Machine-learning estimates, not calculations

Calculations on Pt₃Sn (111) on β-gallia-structured Ga₂O₃ (010) with ML-estimated r2SCAN+rVV10 (remark: this method failed a lab check: a work of adhesion's change between two substrates) yield an interfacial work of separation of 1.68 J/m2.
With ML-estimated r2SCAN+rVV10, we obtain for Ru (0001) covered by MnPt (101) an interfacial work of separation of 4.63 J/m2.
Calculations on ZnCl₂ (100) covered by NbIr (110) with ML-estimated r2SCAN+rVV10 (remark: this method failed a lab check: work of separation) yield an interfacial work of separation of 1.48 J/m2.
Calculations on LuNiSb (100) covered by Ca₂PI (101̄4) with ML-estimated r2SCAN+rVV10 yield an interfacial work of separation of 1.68 J/m2.
With ML-estimated r2SCAN+rVV10, we obtain for Fe (110) on tungsten carbide-structured TaN (101̄0) (remark: this method has passed no lab check, and failed one on pairs that react) an interfacial work of separation of 3.08 J/m2.
With ML-estimated r2SCAN+rVV10, we obtain for SrO (100) covered by Cu₂ZnSnS₄ (001) an interfacial work of separation of 1.22 J/m2.
With ML-estimated r2SCAN+rVV10, we obtain for hexagonal CdSe (112̄0) covered by A15 W (110) (remark: this method failed a lab check: work of separation) an interfacial work of separation of 2.19 J/m2.
With ML-estimated r2SCAN+rVV10, we obtain for Fd-3m Bi2Ru2O7(111) on Pm-3m TbMg(100) an interfacial work of separation of 4.93 J/m2.
With ML-estimated r2SCAN+rVV10, we obtain for I4/mmm MoSi2(001) on Fm-3m HoTe(100) an interfacial work of separation of 1.7 J/m2.
With ML-estimated r2SCAN+rVV10, we obtain for Nb (110) on CaO (110) (remark: this method failed a lab check: a work of adhesion's change between two substrates) an interfacial work of separation of 1.79 J/m2.
Calculations on TbHg (110) covered by Sb (0001) with ML-estimated r2SCAN+rVV10 yield an interfacial work of separation of 1.3 J/m2.
With ML-estimated r2SCAN+rVV10, we obtain for KSmS₂ (101̄1) covered by LiI (111) an interfacial work of separation of 0.53 J/m2.